Rough figures, taken from calculations and perturbed at random

Calculations on interstitial O next to interstitial O in monoclinic HfO2 (P21/c) with approximate HSE06 yield a binding energy (positive if they attract) (O_i(-2) + O_i(0) → O_i–O_i(-2)) of 0.26 eV.